These calculated values have been blurred a little, so none is exact.

In the approximate HSE description of aluminum incorporated on the indium sublattice complexed with a hydrogen interstitial in bixbyite In2O3, the binding energy (positive if they attract) (Al_In(0) + H_i(+1) → Al_In–H_i(+1)) is about 0.26 eV.
[approximate dielectric-dependent hybrid + spin-orbit coupling] The hole barrier from the first layer into the second for the PbHfO3/SrSnO3 heterojunction (substrate: LaScO3(001)) is about 1.3 eV.
Method: approximate r2SCAN+rVV10 with HSE06 band edges; property: electron barrier; structure: cubic HoTl(110) deposited on tetragonal SnO2(100) (remark: this method failed a lab check: a barrier's change between two metals on one substrate; 4f levels left out); value: about -0.39 eV.
Turning to Ag(111) on Na2O(111) (antifluorite structure) (remark: this method failed a lab check: a work of adhesion's change between two substrates), the approximate r2SCAN+rVV10 work of separation amounts to about 0.2 J/m².
Within approximate r2SCAN+rVV10 with HSE06 band edges, the hole barrier for Im-3m W(110) on P63mc AlN(11-20) (remark: this method failed a lab check: a barrier's change between two metals on one substrate) comes to 2.66 eV.
The approximate r²SCAN result for the partition energy (inside Ge less inside Si) of In in place of Ge or Si at the interface of Ge on Si(110) (1.59×10¹⁴ per cm²) is about -0.5 eV.
Method: approximate HSE; property: segregation energy (from the interior of Si); structure: Cl as an interstitial at the interface of Si0.75Ge0.25 on Si(110) (1.19×10¹⁴ per cm²) (remark: the alloy is an ordered stand-in); value: -0.12 eV.
System: Mg in place of Ge or Si at the interface of Si0.75Ge0.25 on Si(001) (1.69×10¹⁴ per cm²) (remark: the alloy is an ordered stand-in); functional: approximate r²SCAN; segregation energy (from the interior of Si0.75Ge0.25): 0.1 eV.
We consider Hf3W deposited on amorphous Al2O3 (remark: a learned potential made the glass), for which the approximate r²SCAN unrelaxed work of separation is about 3.9 J/m².
Method: approximate r²SCAN; property: transition level above valence band (+1/0); structure: Sc on Hf's site next to a vacancy of O in HfO2 (Pca21); value: 3.1 eV.
The value we adopt for the approximate HSE binding energy (positive if they attract) (Fermi level at the conduction band's bottom) of a hydrogen interstitial complexed with a hydrogen interstitial in cubic O3Sc2 (Ia-3, cubic) is 0.20 eV.
The approximate r²SCAN prediction for the energy relative to the main interface site (in place of Al, in the first atomic layer of Al0.5Ga0.5As) of Ge replacing Al or Ga at the interface of Al0.5Ga0.5As grown on GaAs(001) (sheet concentration of 1.56×10¹⁴ atoms/cm²) is about 0.1 eV.
For the electron barrier from the lower sheet into the upper of WSSe/PtSe2 bilayer, approximate r2SCAN+rVV10 with HSE06 band edges yields 0.64 eV.
System: ZrS2/MoTe2 bilayer (remark: unreliable, as it has next to no gap); functional: approximate r2SCAN+rVV10 with HSE06 band edges; electron barrier from the lower sheet into the upper: -1.06 eV.
At the approximate r2SCAN+rVV10 with HSE06 band edges level, the conduction offset (film less substrate) for a cubic BaO(100)/trigonal La2O2S(01-11) heterostructure is -1.1 eV.
For a system consisting of a vacant silicon site complexed with a hydrogen interstitial in O4SiZr (I4_1/amd, tetragonal) (remark: v_Si can rearrange into a lower defect), the approximate PBE0 binding energy (positive if they attract) (v_Si(-4) + H_i(+1) → v_Si–H_i(-3)) is 3.7 eV.
